Neural-network predictions for known or invented materials

Fe2O (space group Pnma), O migration by the vacancy mechanism, path: the easiest / ML-r²SCAN on a learned potential's paths / migration barrier: 1.05 eV
Sr2ZrTiO6 (space group I4mm), Sr migration by the vacancy mechanism, charge: 2, path: the easiest / ML-r²SCAN on a learned potential's paths / migration barrier: 3.39 eV